compound & symmetry & system & method & remark & result \\
\hline
Pm-3m KNiF3(100) on P-3m1 Ge2As2Te5(0001) & - & - & ML-r²SCAN+rVV10 with HSE06 band edges & - & barrier height for holes going from KNiF$_3$ to Ge$_2$As$_2$Te$_5$ -2.63 eV \\
antiperovskite Ce$_3$SnN & - & - & ML-DFT-r2SCAN & - & electron-phonon resistivity at 300 K 49 μΩ·cm \\
amorphous SiO$_2$/HfO$_2$ stack with an oxide layer whose cations are 75% silver and 25% lutetium & - & - & ML-DFT-r2SCAN & a learned potential made the glass; this method failed a lab check; the HfO2 is largely crystalline & threshold voltage shift ΔV$_{th}$ -0.870 V \\
amorphous Si52Ta24Al24 oxynitride with 26% N & - & - & ML-DFT-HSE06 & a learned potential made the glass & predicted gap with tail states 3.65 eV \\
Ga$_{0.75}$Al$_{0.25}$As/CdS interface, coherently strained to (001)-oriented In$_{0.375}$Ga$_{0.625}$As & - & - & ML-HSE06 with spin–orbit coupling & this method failed a lab check & barrier height for electrons going from Al$_{0.25}$Ga$_{0.75}$As to CdS -0.56 eV \\
Ni (001) bonded to BaO (110) (rock salt structure) & - & - & ML-r²SCAN+rVV10 with HSE06 band edges & - & barrier height Φ$_{Bn}$ 0.67 eV \\
SrTa$_3$O$_4$ & C2 & - & ML-r²SCAN, from the Fermi surface & - & average plasma frequency 2.32 eV \\
Ti$_3$Sn & P6$_3$/mmc & (10$\bar{1}$3) slab & ML-DFT-r2SCAN & - & work function φ 4.05 eV \\
Be2SiSe4 & I-4 & (103) surface & ML-DFT-r2SCAN & - & surface energy σ 0.64 J m⁻² \\
SmRh (100)/KErTe$_2$ (0001), fit 2 & - & - & ML-r²SCAN+rVV10 with HSE06 band edges & this method failed a lab check; 4f levels left out & barrier height Φ$_{Bn}$ 1.16 eV \\
C$_8$H$_9$F$_8$N$_4$NiP & C2/c & - & ML-DFT-HSE06 & - & high-frequency dielectric constant 2.49 \\
HgTe & P6$_4$22 & Hg/Te site exchange, charge: 0 & ML-r²SCAN+rVV10 & - & ΔE for site exchange of a nearby atom pair 1.87 eV \\
LiBrO$_4$·H$_2$O & C2/c & point defect Nb$_{H}$ & ML-r²SCAN with HSE06 band edges & further charges may be stable & (0/+) defect level above the top of the valence band 3.32 eV \\
glassy SiMgO$_x$N$_y$ (Si:Mg = 76:24, O:N = 20:80) & - & - & ML-r²SCAN with HSE06's shift & a learned potential made the glass; this method failed a lab check & predicted band gap energy by the Tauc method 4.69 eV \\
niobium in nickel at 700 K & - & - & ML-DFT-r2SCAN & - & grain-boundary segregation free energy ΔG$_{seg}$ -0.61 eV \\
a-Mg$_{0.7}$Ta$_{0.3}$O$_{1.45}$/4H-SiC interface & - & - & ML-r²SCAN with hybrid band edges & a learned potential made the glass; this method failed a lab check & CBO (barrier for electrons) 0.51 eV \\